{"compound": "trigonal Sc2SO6", "space_group": "P321, no. 150", "method": "ML-r2SCAN+SOC", "conduction spin splitting [meV]": 0.0}
{"compound": "Ba2HgTeO6", "space_group": "C2/m", "method": "ML-r2SCAN+SOC", "conduction spin splitting [meV]": 0.0}